Rough figures, taken from calculations and perturbed at random.

For the hydrogen-titanium pair (Hᵢ–Ti_Hf) in ordered Hf₀.₅Zr₀.₅O₂ (#7, alloy with ordered site occupancy), we find the approximate r²SCAN pairing energy (> 0 is attractive) for Ti_Hf′ + Hᵢ′ ⇌ (Ti_Hf–Hᵢ)′′ to be about 0.3 eV.
Question: For the zirconium-silicon pair (Zr_Y–Si_Y) in cubic Y₂O₃ (#206), what is the pairing energy (> 0 is attractive) for Si_Y• + Zr_Y• ⇌ (Si_Y–Zr_Y)•• in approximate r²SCAN? Answer: 0.0 eV.
Question: For the titanium-magnesium pair (Ti_Al–Mg_Al) in α-Al₂O₃, what is the pairing energy (> 0 is attractive) for Mg_Al′ + Ti_Al• ⇌ (Mg_Al–Ti_Al)× in approximate PBE0? Answer: 0.42 eV.
Note that the approximate r²SCAN pairing energy (> 0 is attractive) for S_C•• + Si_C× ⇌ (S_C–Si_C)•• for S on C's site next to Si on C's site in C (Fd-3m) is -0.19 eV.
Approximate HSE06 | the magnesium-carbon pair (Mg_B–C_B) in hexagonal BN | pairing energy (> 0 is attractive) for Fermi level at the valence band maximum | 0.49 eV
At the approximate r²SCAN level, the pairing energy (> 0 is attractive) for La_Hf′ + N_O••••• ⇌ (La_Hf–N_O)•••• for the nitrogen-lanthanum pair (N_O–La_Hf) in ordered Hf₀.₅Zr₀.₅O₂ (#7, alloy with ordered site occupancy) (remark: La_Hf–N_O(+4) has rearranged away from the named sites; La_Hf–N_O(+4) may not be converged; the host may rearrange around N_O(+5); N_O(+5) may not be converged) is 0.93 eV.
Property: pairing energy (> 0 is attractive) for Fermi level in the middle of the gap; system: Ca on Al's site next to Cl on O's site in alpha-Al2O3 (R-3c); approximate HSE06 value: about 0.5 eV.
Based on approximate PBE0, the pairing energy (> 0 is attractive) for C_O′′ + Hᵢ• ⇌ (C_O–Hᵢ)′ for the hydrogen-carbon pair (Hᵢ–C_O) in corundum (Al₂O₃) is estimated at about 4.15 eV.
Within approximate r²SCAN, the pairing energy (> 0 is attractive) for Al_Si′ + B_Si× ⇌ (Al_Si–B_Si)′ for the boron-aluminum pair (B_Si–Al_Si) in low quartz (SiO₂) comes to 0.4 eV.
Note on the lithium-cadmium pair (Liᵢ–Cd_Ga) in wurtzite GaN (#186): pairing energy (> 0 is attractive) for Cd_Ga′ + Liᵢ• ⇌ (Cd_Ga–Liᵢ)× with approximate HSE06 is 0.9 eV.
With approximate PBE0, the pairing energy (> 0 is attractive) for C_Al• + C_O•••• ⇌ (C_Al–C_O)••••• for C on Al's site next to C on O's site in alpha-Al2O3 (R-3c) (remark: C_Al–C_O(+5) may not be converged; the host may rearrange around C_Al–C_O(+5); C_O(+4) may not be converged; a level of C_Al–C_O may be missing) is about 2.4 eV.
For the pairing energy (> 0 is attractive) for La_Zr′ + V_O′ ⇌ (La_Zr–V_O)′′ for the vacancy-lanthanum pair (V_O–La_Zr) in monoclinic ZrO₂, the approximate r²SCAN value is about -0.17 eV.
Entry for C on Si's site next to Hf on Si's site in β-Si3N4 (P63/m): approximate HSE06 pairing energy (> 0 is attractive) for C_Si′ + Hf_Si× ⇌ (C_Si–Hf_Si)′ = 1.2 eV.
The approximate PBE0 pairing energy (> 0 is attractive) for Y_Hf× + Y_Hf× ⇌ (Y_Hf–Y_Hf)× for the yttrium-yttrium pair (Y_Hf–Y_Hf) in ordered Hf₀.₅Zr₀.₅O₂ (#7, alloy with ordered site occupancy) is 0.66 eV.
As for Al on Zn's site next to a vacancy of O in InGaZnO4 (P2/m, an ordered alloy), the pairing energy (> 0 is attractive) for Fermi level at the valence band maximum with approximate HSE06 comes out at about -1.16 eV.
